Surrogate-model predictions

compound; functional; remark; W_sep [J/m^2]
TlF3(010) grown on MgSb2O6(100); estimated r2SCAN+rVV10; -; 1.72
In(110) grown on MnTe(10-10); estimated r2SCAN+rVV10; this method failed a lab check: work of separation; 0.58
HfB2(10-11) grown on Tl(0001); estimated r2SCAN+rVV10; -; 1.56
Cd(0001) grown on BiCuS2(001); estimated r2SCAN+rVV10; this method failed a lab check: work of separation; 0.57
TaGe2(10-10) grown on ZrN(100); estimated r2SCAN+rVV10; -; 2.54
cubic ZnS(100) grown on Sb2S3(100); estimated r2SCAN+rVV10; -; 0.36
Pt3Sn(111) on B-ended MgB2(0001) (aluminium diboride structure); estimated r2SCAN+rVV10; this method has passed no lab check, and failed one on pairs that react; 3.42
NbSi2(10-10) grown on W5Si3(100); estimated r2SCAN+rVV10; -; 3.38
Pd(100) grown on PtCoO2(01-12); estimated r2SCAN+rVV10; -; 2.46
I4/m Nb5Se4(110) on R-3c Ni3C(10-14); estimated r2SCAN+rVV10; -; 2.38
Y2C(10-14) grown on CuAu(101); estimated r2SCAN+rVV10; -; 2.46
ZnAl2Se4(100) grown on AgCl(100); estimated r2SCAN+rVV10; -; 0.32
F-43m NiMnSb(111) on Pm-3m TaIr3(111); estimated r2SCAN+rVV10; -; 4.03
CaNb2O4(100) grown on InP(100); estimated r2SCAN+rVV10; -; 1.31
WTe2(001) grown on Ru(0001); estimated r2SCAN+rVV10; -; 1.74
Cmcm YGe(010) on Pm-3n Mo3Si(110); estimated r2SCAN+rVV10; -; 3.31
ZrGe(001) grown on SrTl(100); estimated r2SCAN+rVV10; -; 1.52
ScPt3(110) grown on YNiBi(110); estimated r2SCAN+rVV10; this method failed a lab check: work of separation; 3.14
BeSe(110) grown on CdUO4(010); estimated r2SCAN+rVV10; -; 0.73
Er(10-10) grown on Ni5Ge3(110); estimated r2SCAN+rVV10; -; 3.66
Rh2P(100) grown on orthorhombic CaSnO3(010); estimated r2SCAN+rVV10; this method failed a lab check: work of separation; 2.62
Nb5N6(10-10) grown on LuMg(100); estimated r2SCAN+rVV10; -; 4.84
TiRu(110) grown on Cs2ZrCl6(110); estimated r2SCAN+rVV10; this method failed a lab check: work of separation; 0.48
I41/amd TbAsO4(100) on Pmn21 Ag3PS4(100); estimated r2SCAN+rVV10; -; 0.64